Within ML-HSE06, C24H16In2FeCl4N8 [P-1, no. 2] is found to have an estimated band gap of 2.5 eV.

Sc8Tl3InSe6S5 [Cc] was studied in ML-HSE06, where its estimated band gap equals 1.1 eV.

Within ML-HSE06, Li6Zn3Ge3O4Sb4F4 [I-4, no. 82] is found to have an estimated band gap of 1.2 eV.

KLuTe2 [R-3m, no. 166] was studied in ML-HSE06, where its estimated band gap equals 2.0 eV.

Within ML-GW (G0W0@r2SCAN), Ba4TaTi3NO11 [P6_3, no. 173] is found to have an estimated band gap of 3.6 eV.

Within ML-HSE06, Cs2BaCu3F12 [C2/m] is found to have an estimated band gap of 0.0 eV.

Within ML-HSE06, Sr2Y12Pd9O40 [P6_3/mmc, no. 194] is found to have an estimated band gap of 0.0 eV.

CeAs2O5 [Pbam] was studied in ML-HSE06, where its estimated band gap equals 2.2 eV.

Cd3Hg8Bi2Te11PtS4 [Fdd2, no. 43] was studied in ML-HSE06, where its estimated band gap equals 0.3 eV.

YPdAgCu [P4mm] was studied in ML-HSE06, where its estimated band gap equals 0.0 eV.

Within ML-HSE06, Cs3TiSi6Ni2Te8 [Pc, no. 7] is found to have an estimated band gap of 0.9 eV.

LaAc3O4Br4 [Amm2] was studied in ML-HSE06, where its estimated band gap equals 5.3 eV.

Within ML-HSEsol, Li7Al3Br7O4F [P-1] is found to have an estimated band gap of 5.7 eV.

Li2CaPbCl6 [R3, no. 146] was studied in ML-HSE06, where its estimated band gap equals 5.4 eV.

Within ML-HSE06+D3, As2TeS2 [P21/c] is found to have an estimated band gap of 1.7 eV.

Sr2SP2 [Cmc2_1, no. 36] was studied in ML-HSE06, where its estimated band gap equals 1.6 eV.